Machine-learning estimates for possibly hypothetical materials.

formula & space group & method & result \\
\hline
Sr4LaScSi12 & Cmme & ML-DFT-r2SCAN & CIELAB lightness L* 74.8 \\
intermetallic V$_2$CuAl & P2$_1$/m, no. 11 & ML-DFT-r2SCAN & total density of states (TDOS) at E$_F$ 0.547 per eV per atom \\
intermetallic Ca$_3$YPt$_4$ & P-1, no. 2 & ML-DFT-r2SCAN & electronic density of states N(E$_F$) with SO coupling 0.325 per eV per atom \\
orthorhombic BaSiN$_2$ (010)/cubic SnTe (110) interface & - & ML-r²SCAN+rVV10 & interface dipole potential -2.17 eV \\
Rh14MoGa & P4/mmm & ML-DFT-r2SCAN & visible light transmission (VLT) through a 10 nm film 10.1 % \\
Nb$_7$Al$_8$Fe$_8$Ir$_8$Rh & I4/mmm, no. 139 & ML-DFT-r2SCAN & cohesive energy E$_c$ including the spin-orbit interaction 5.81 eV atom⁻¹ \\
CaIn$_2$Sb$_2$(PO$_4$)$_6$ & R-3, no. 148 & ML-r²SCAN+U & phonon free energy F$_{ph}$(50 K) 92.6 meV/atom \\
ZnLaCoAcO$_6$ & P-1, no. 2 & ML-r²SCAN+U & spacing between the uppermost valence band and the next one of like spin 0.011 eV \\
NiAuGa2S4 & I-4 & ML-DFT-r2SCAN & hydrostatic pressure coefficient of the energy gap 0 meV/GPa \\
intermetallic SrLa$_2$Pd$_4$Al$_3$ & P-4m2, no. 115 & ML-DFT-r2SCAN & 550 nm reflectance 54.4 % \\
UCe$_4$S$_{10}$ & I4/m & ML-r²SCAN+rVV10 and r²SCAN & ΣI_IR 10986 km/mol \\
cubic Y$_3$Al$_5$O$_{12}$ (110)/orthorhombic Rh$_2$S$_3$ (010) heterointerface & - & ML-r²SCAN+rVV10 with HSE06 band edges & conduction band step from Rh$_2$S$_3$ to Y$_3$Al$_5$O$_{12}$ 2.97 eV \\